Surrogate-model predictions

Formula & Method & Remark & Work of separation [J/m²] \\
\hline
cubic ErSb(100)/cubic RbH(100) stack & ML-estimated r²SCAN+rVV10 & this method failed a lab check: work of separation & 0.65 \\
bcc K(110)/413 MAX phase AlTi4N3(0001) stack & ML-estimated r²SCAN+rVV10 & - & 1.07 \\
δ-Ni2Si(100)/tetragonal PdHg(101) stack & ML-estimated r²SCAN+rVV10 & - & 2.52 \\
hexagonal TiSe(10-10)/monoclinic Nb2Se3(10-1) stack & ML-estimated r²SCAN+rVV10 & - & 0.4 \\
tetragonal W2B(001)/tetragonal ZnSnP2(100) stack & ML-estimated r²SCAN+rVV10 & this method failed a lab check: work of separation & 3.36 \\
Ag(001)–BeO(11−20) (wurtzite type) interface & ML-estimated r²SCAN+rVV10 & this method failed a lab check: a work of adhesion's change between two substrates & 0.53 \\
RuAl(110)–MoSi2(001) (molybdenum disilicide type) interface & ML-estimated r²SCAN+rVV10 & this method has passed no lab check, and failed one on pairs that react & 4.2 \\
C15 ZrW2(100)/B2 ErMg(100) stack & ML-estimated r²SCAN+rVV10 & - & 3.86 \\